barium titanium ruthenium oxide Ba₄TiRu₃O₁₂ (R3̄m) / ML-r²SCAN / m_h: 4.6 m0
Lu4(As4O10)(SiO4)4 (P1) / ML-r²SCAN / m_h: 10.6 m0
sodium bismuth zinc oxide Na₃BiZn₂O₆ (C2/m) / ML-r²SCAN / m_h: 4.8 m0
ordered La₃BiSbTe₀.₅S₈.₅ (P1̄) / ML-r2SCAN+rVV10 / m_h: 3.2 m0
SrZrGe₂O₇ (C2) / ML-r2SCAN+rVV10 / m_h: 3.09 m0
Cs₆Tl₂Cu₂IrCl₁₅ (P1) / ML-r2SCAN+U+rVV10 / m_h: 6.8 m0
C₆H₄GaCl₃P₂Se (C2/m) / ML-r2SCAN+rVV10 / m_h: 3.9 m0
Mn₄SiSe₂ (R3) / ML-r²SCAN / m_h: 3.04 m0
AcGa3O4Br4 (Amm2) / ML-r2SCAN+rVV10 / m_h: 2.19 m0
SrZrSO₆ (P3̄1c) / ML-r²SCAN / m_h: 4.4 m0
Mo₂P₂O₇ (C2/c) / ML-r2SCAN+U / m_h: 6.9 m0
NdCuO2 (R-3m) / ML-r²SCAN / m_h: 2.81 m0
RbVH2Br8 (P-1) / ML-r2SCAN+rVV10 / m_h: 2.11 m0
Li₂Sc₃Ni₃AgSb₄ (F4̄3m) / ML-r²SCAN / m_h: 0.38 m0
cesium vanadium chloride CsVCl₄ (I4̄) / ML-r2SCAN+U+rVV10 / m_h: 12.2 m0
Na₄Si₂O[Al₄O₈(OH)]₂ (C2/c) / ML-r²SCAN / m_h: 11.3 m0